Output of a DFT surrogate for real and hypothetical materials (not calculations):

[ML-hybrid DFT (HSE06)] ZnMo2O7 (P21), Te on O's site (remark: further charges may be stable): (0/+) charge transition level above the VBM = 2.75 eV
[ML-DFT (r2SCAN)] Th40Al7GaN32 (Immm): mean linear CTE at 300 K = 7.3 ppm/K
[ML-DFT (r2SCAN)] orthorhombic CuPt2Zn8 (Immm, #71): modulus of rigidity = 37.6 GPa
[an ML model of a dielectric-dependent hybrid+SOC] junction between β-Ga1.75In0.25O3 and β-In0.5Al1.5O3 (substrate: β-Al1.25Ga0.75O3(−201)) (remark: this method failed a lab check): ΔE_v (β-In0.25Ga1.75O3 relative to β-Al1.5In0.5O3) = 0.18 eV
[ML-DFT (r2SCAN)] a-Si0.71Al0.24Sc0.05OxNy (N/(N+O) = 0.12) (remark: a learned potential made the glass): ΔE_f = -2.72 eV atom⁻¹
[ML-r2SCAN+U] monoclinic O5Sc2Sn (C2/c, #15) (remark: without LO-TO splitting): highest optical phonon frequency at Γ = 725 cm-1
[ML-r2SCAN+rVV10 with HSE06 band edges] Rh(001) on LaOBr(001) (matlockite structure): n-type SBH = 1.69 eV
[ML-DFT (r2SCAN)] amorphous SiO2/HfO2 stack with an oxide layer whose cations are 50% germanium and 50% vanadium (remark: a learned potential made the glass; this method failed a lab check; the HfO2 is largely crystalline): Vth change = -0.179 V
[ML-DFT (r2SCAN)] orthorhombic Ac6S5Sb (Ama2, #40): electron-phonon resistivity at 300 K = 37.2 μΩ cm
[ML-DFT (r2SCAN)] amorphous B15Co81Ge4 alloy (remark: a learned potential made the glass): energy of formation = 0.05 eV atom⁻¹
[ML-r2SCAN with HSE06 band edges] orthorhombic AlO6Sc3 (Cmc21, #36), Sc vacancy defect (remark: further charges may be stable): acceptor ionization energy (-/0) = 1.29 eV
[an ML model of the study of a defect (r2SCAN, against HSE06's band edges, with one trapped carrier's self-interaction removed)] YOBr (P4/nmm), La on Y's site (remark: further charges may be stable): defect formation energy (DFE) with E_F at the center of the band gap, under defect-favoring growth conditions = 0.30 eV
[an ML model of a dielectric-dependent hybrid+SOC] PbZrO3/K0.5Ag0.5NbO3 on SrSnO3(001) (remark: this method failed a lab check): ΔE_v (PbZrO3 relative to K0.5Ag0.5NbO3) = 0.53 eV
[ML-r2SCAN+U] MgAl2F6 (C2/m), (001) surface: IP = 6.21 eV
[ML-r2SCAN+rVV10] LiTlYBr5 (C2/c): electron effective mass m* = 1.42 m_0
[ML-r2SCAN+rVV10] triclinic C16H13ClN2O (P-1, #2): estimated E_g = 2.75 eV
[ML-hybrid DFT (HSE06)] Bi2S2Se (R-3m), Se vacancy (remark: further charges may be stable): (0/+) charge transition level above the VBM = 1.08 eV
[ML-r2SCAN+rVV10 with HSE06 band edges] PtCoO2(0001) [R-3m]/AgScO2(01-12) [R-3m] (remark: this method failed a lab check): n-type SBH = 1.63 eV
[ML-DFT (r2SCAN)] Ca5Te3O14 (Cmce), (010) surface: E_surf = 1.11 J/m^2
[ML-DFT (r2SCAN)] monoclinic Al2Li9O10Y (P21/c, #14): K_0 = 88 GPa
[ML-DFT (r2SCAN)] ScSr6Mn5 (Cmmm): K_0 = 23.0 GPa
[ML-r2SCAN with HSE06 band edges] ZnGaSN (Pca21), Br on S's site (remark: further charges may be stable): acceptor ionization energy (-/0) = 3.22 eV
[ML-r2SCAN+D3] amorphous As27Si14Te46Se13 (remark: a learned potential made the glass): ΔE_f = 0.02 eV atom⁻¹
[ML-HSE06 on a learned potential's paths] enargite-type Cu3PS4, Vac_Cu migration, ion charge: 1, path: the easiest: E_m = 0.75 eV
[ML-hybrid DFT (HSE06)] Sn4B2Te6O25 (P-1): optical dielectric constant = 3.93
[ML-DFT (r2SCAN)] Hf2PdPt9 (P4/mmm): E_f = -0.79 eV atom⁻¹
[ML-DFT (r2SCAN)] orthorhombic CuErIn3Mg18Pt11 (Amm2, #38) (remark: 4f levels left out): estimated E_g = 0.00 eV
[ML-DFT (r2SCAN)] Bi3Ga on amorphous zirconia, interfacial oxygen 4.5 nm⁻² (remark: a learned potential made the glass): rigid work of separation = 2.44 J/m^2
[ML-r2SCAN+rVV10] Cd(0001) on GaN(11−20) (wurtzite structure) (remark: this method failed a lab check): interfacial work of separation = 0.96 J/m^2
[ML-DFT (r2SCAN)] orthorhombic Cu4Ge4Ta2Zr (Immm, #71): plasma frequency = 3.34 eV
[ML-DFT (r2SCAN)] crystalline Ir3Pd on amorphous HfO2 (remark: a learned potential made the glass): rigid work of separation = 1.34 J/m^2
[ML-r2SCAN with HSE06 band edges] Sr3Al2P4 (C2/c), Al on Sr's site (remark: further charges may be stable): (0/+) charge transition level above the VBM = 1.27 eV